# Properties predicted by machine learning for possibly hypothetical materials (not first-principles results)

[ML-r2SCAN] Ti2AgZn6Ga (C2/m): plasma frequency along the direction where it is lowest = 2.94 eV
[ML-r2SCAN] LaFe2Ag3 (P6/mmm): plasma frequency along the direction where it is lowest = 2.99 eV
[ML-r2SCAN] Zr12CuAgPd2 (P4/mmm): plasma frequency along the direction where it is lowest = 3.10 eV
[ML-r2SCAN] CaMg2Ga4 (C2/c): plasma frequency along the direction where it is lowest = 2.93 eV
[ML-r2SCAN] Ir2ZnGa5 (P42/m): plasma frequency along the direction where it is lowest = 2.33 eV
[ML-r2SCAN] YRhCd2 (Cmcm): plasma frequency along the direction where it is lowest = 3.43 eV
[ML-r2SCAN] Ca2ScCu5Si2 (Pmm2): plasma frequency along the direction where it is lowest = 2.66 eV
[ML-r2SCAN] CrFeNi2Os9Au (P1): plasma frequency along the direction where it is lowest = 2.36 eV
[ML-r2SCAN] Y2IrSi2 (P4/mbm): plasma frequency along the direction where it is lowest = 2.97 eV
[ML-r2SCAN] Sr3PdZn2 (Pnma): plasma frequency along the direction where it is lowest = 1.80 eV
[ML-r2SCAN] Ca6Sc6SiAg10Sn (Pmm2): plasma frequency along the direction where it is lowest = 1.73 eV
[ML-r2SCAN] Sc2CuAgPd4 (I4/mmm): plasma frequency along the direction where it is lowest = 3.87 eV
[ML-r2SCAN] LaNiPdSi2 (I-4m2): plasma frequency along the direction where it is lowest = 4.31 eV
[ML-r2SCAN] ZrVB3 (Cmcm): plasma frequency along the direction where it is lowest = 2.91 eV
[ML-r2SCAN] NbFe6Ga5 (Immm): plasma frequency along the direction where it is lowest = 1.68 eV
[ML-r2SCAN] Sc8Fe2Ag (Imm2): plasma frequency along the direction where it is lowest = 0.92 eV
[ML-r2SCAN] RhGa6 (C2/c): plasma frequency along the direction where it is lowest = 4.15 eV
[ML-r2SCAN] BaCa2Mg (P4mm): plasma frequency along the direction where it is lowest = 2.55 eV
[ML-r2SCAN] CoPd12Al3 (P4mm): plasma frequency along the direction where it is lowest = 3.06 eV
[ML-r2SCAN] Ni3IrSi4 (R3): plasma frequency along the direction where it is lowest = 2.87 eV
[ML-r2SCAN+U] MgFe(AsO4)2 (P21/m): plasma frequency along the direction where it is lowest = 0.31 eV
[ML-r2SCAN+U] CrTcO4 (C2/m): plasma frequency along the direction where it is lowest = 0.35 eV
[ML-r2SCAN] Ta6Cr5Ir (Immm): plasma frequency along the direction where it is lowest = 4.37 eV
[ML-r2SCAN] Ti2Pd4Fe3 (P-31m): plasma frequency along the direction where it is lowest = 2.76 eV